# Approximate values from a learned model (not calculations)

ML-r2SCAN meta-GGA run on ScAgGe (F-43m), evaluated at temperature T = 300 K finished: isotopically pure lattice thermal conductivity = 8.6 W/(m K)
ML-r2SCAN+rVV10 run on ZnAl2S4 (R3), at 300 K finished: isotopically pure lattice thermal conductivity = 10.7 W/(m K)
ML-r2SCAN+U run on BaSeO3 (barium selenite) (R3c), evaluated at temperature T = 300 K finished: isotopically pure lattice thermal conductivity = 1.36 W/(m K)
ML-r2SCAN meta-GGA run on Ag2LiCl3 (Pbcn), at 300 K finished: isotopically pure lattice thermal conductivity = 0.46 W/(m K)
ML-r2SCAN+U run on MgMnSn2O6 (C2/c), evaluated at temperature T = 300 K finished: isotopically pure lattice thermal conductivity = 7.9 W/(m K)
ML-r2SCAN meta-GGA run on Rb2InSi4O10F (I4/m), evaluated at temperature T = 300 K finished: isotopically pure lattice thermal conductivity = 1.39 W/(m K)
ML-r2SCAN+rVV10 run on Rb3SiPo3 (C2/m), evaluated at temperature T = 300 K finished: isotopically pure lattice thermal conductivity = 0.40 W/(m K)
ML-r2SCAN+U run on YFeTeO6 (P312), evaluated at temperature T = 300 K finished: isotopically pure lattice thermal conductivity = 9.8 W/(m K)
ML-r2SCAN meta-GGA run on Ca4Zr7CO20 (P-4), evaluated at temperature T = 300 K finished: isotopically pure lattice thermal conductivity = 1.89 W/(m K)
ML-r2SCAN meta-GGA run on MgGa4As4Te (R3m) finished: mean lattice thermal conductivity with one isotope of each element at 300 K by the Boltzmann equation in r2SCAN = 17.2 W/(m K)
ML-r2SCAN+U run on Rb2KF4 (I4/mmm), evaluated at temperature T = 300 K finished: isotopically pure lattice thermal conductivity = 1.29 W/(m K)
ML-r2SCAN+rVV10 run on IrTe6Br3 (R-3c) finished: mean lattice thermal conductivity with one isotope of each element at 300 K by the Boltzmann equation in r2SCAN = 1.13 W/(m K)
ML-r2SCAN meta-GGA run on ZnBeGe2As4 (I-4) finished: mean lattice thermal conductivity with one isotope of each element at 300 K by the Boltzmann equation in r2SCAN = 28.7 W/(m K)
ML-r2SCAN meta-GGA run on Ag2HgSiS4 (C2/m) finished: mean lattice thermal conductivity with one isotope of each element at 300 K by the Boltzmann equation in r2SCAN = 0.39 W/(m K)
ML-r2SCAN meta-GGA run on Ba2Ca2Tl2Sn2O11 (P2/c), evaluated at temperature T = 300 K finished: isotopically pure lattice thermal conductivity = 2.05 W/(m K)
ML-r2SCAN+rVV10 run on KPbPaS4 (Imma), evaluated at temperature T = 300 K finished: isotopically pure lattice thermal conductivity = 1.34 W/(m K)
ML-r2SCAN+rVV10 run on Nd10S19 (P42/n) finished: mean lattice thermal conductivity with one isotope of each element at 300 K by the Boltzmann equation in r2SCAN = 2.84 W/(m K)
ML-r2SCAN meta-GGA run on CaY2Be2P4ON10 (Pc), evaluated at temperature T = 300 K finished: isotopically pure lattice thermal conductivity = 5.0 W/(m K)
ML-r2SCAN meta-GGA run on NaAsTeO6 (P-31c) finished: mean lattice thermal conductivity with one isotope of each element at 300 K by the Boltzmann equation in r2SCAN = 10.8 W/(m K)
ML-r2SCAN meta-GGA run on Mg3Sc6Se8S4 (Pnma), at 300 K finished: isotopically pure lattice thermal conductivity = 2.96 W/(m K)
ML-r2SCAN+rVV10 run on Cs2AgNbTe4 (P321) finished: mean lattice thermal conductivity with one isotope of each element at 300 K by the Boltzmann equation in r2SCAN = 0.34 W/(m K)
ML-r2SCAN meta-GGA run on Bi3Cu9Cd3SnSe13 (R3), temperature: 300 finished: mean lattice thermal conductivity with one isotope of each element at 300 K by the Boltzmann equation in r2SCAN = 0.59 W/(m K)
ML-r2SCAN+rVV10 run on Ba2GeTe2Se2 (P21/m), evaluated at temperature T = 300 K finished: isotopically pure lattice thermal conductivity = 0.80 W/(m K)
ML-r2SCAN+rVV10 run on AlTe (aluminum monotelluride) (P63/mmc), temperature: 300 finished: mean lattice thermal conductivity with one isotope of each element at 300 K by the Boltzmann equation in r2SCAN = 19.2 W/(m K)
ML-r2SCAN meta-GGA run on Sb2Zr2O7 (Fd-3m), temperature: 300 finished: mean lattice thermal conductivity with one isotope of each element at 300 K by the Boltzmann equation in r2SCAN = 1.41 W/(m K)
ML-r2SCAN meta-GGA run on Be6SiO8 (I-42m), temperature: 300 finished: mean lattice thermal conductivity with one isotope of each element at 300 K by the Boltzmann equation in r2SCAN = 112 W/(m K)
ML-r2SCAN meta-GGA run on LuCdAsO (P4/nmm) finished: mean lattice thermal conductivity with one isotope of each element at 300 K by the Boltzmann equation in r2SCAN = 2.80 W/(m K)
ML-r2SCAN+rVV10 run on AgCuAl2S4 (Pc), temperature: 300 finished: mean lattice thermal conductivity with one isotope of each element at 300 K by the Boltzmann equation in r2SCAN = 1.70 W/(m K)
ML-r2SCAN meta-GGA run on Sr3Cu2Zn2As4 (P-3m1), evaluated at temperature T = 300 K finished: isotopically pure lattice thermal conductivity = 4.1 W/(m K)
ML-r2SCAN+rVV10 run on Li2Tm2TeS3 (R-3m), temperature: 300 finished: mean lattice thermal conductivity with one isotope of each element at 300 K by the Boltzmann equation in r2SCAN = 2.95 W/(m K)
ML-r2SCAN+rVV10 run on SrMg3SiSn2O10 (P63/mmc) finished: mean lattice thermal conductivity with one isotope of each element at 300 K by the Boltzmann equation in r2SCAN = 4.8 W/(m K)
ML-r2SCAN meta-GGA run on MgInGaSe4 (I-4) finished: mean lattice thermal conductivity with one isotope of each element at 300 K by the Boltzmann equation in r2SCAN = 5.5 W/(m K)